Rough figures, taken from calculations and perturbed at random

According to approximate HSE06, a vacancy on the Si sublattice in β-silicon nitride (P63/m) (remark: v_Si can rearrange into a lower defect) has a double acceptor level (-2/-1) above E_v of 2.12 eV. According to approximate HSE06, F on the O site next to a vacancy on the O sublattice in θ-alumina (C2/m) (remark: at or just beyond a band edge in HSE06) has a double acceptor level (-2/-1) above E_v of 6.96 eV. According to approximate HSE06, Sc on the Hf site next to Sn on the Hf site in monoclinic hafnium oxide has an acceptor level (-1/0) above E_v of 0.59 eV. At the approximate HSE06 level, B on the Si site next to C on the N site in sinoite (disilicon dinitride oxide) (remark: B_Si–C_N can rearrange into a lower defect) shows a double acceptor level (-2/-1) above E_v of 4.22 eV. According to approximate HSE06, an interstitial C atom next to an interstitial C atom in silicon-I (remark: at or just beyond a band edge in HSE06) has a donor level (0/+1) above E_v of -0.71 eV. At the approximate HSE06 level, O on the C site next to Ti on the Si site in 4H-silicon carbide shows an acceptor level (-1/0) above E_v of 2.72 eV. At the approximate HSE06 level, C on the O site next to Ga on the Zr site in monoclinic zirconia (P21/c) shows a double donor level (+1/+2) above E_v of 3.12 eV. At the approximate HSE06 level, Hf on the Ga site next to a vacancy on the O sublattice in monoclinic gallium oxide (remark: at or just beyond a band edge in HSE06) shows a donor level (0/+1) above E_v of 4.56 eV. At the approximate HSE06 level, a substitutional Be impurity next to an interstitial H atom in cubic diamond (carbon) (remark: at or just beyond a band edge in HSE06) shows a donor level (0/+1) above E_v of 0.29 eV. According to approximate HSE06, F on O's site next to Ta on Hf's site in HfZrO4 (Pc) (an ordered alloy) has a transition level (-2/+1) above E_v of 5.09 eV. At the approximate HSE06 level, P on N's site next to interstitial H in wurtzite GaN (P63mc) shows a transition level (-1/+1) above E_v of 2.84 eV. At the approximate HSE06 level, Y on Al's site next to Y on Al's site in wurtzite AlN (P63mc) shows an acceptor level (-1/0) above E_v of 5.7 eV.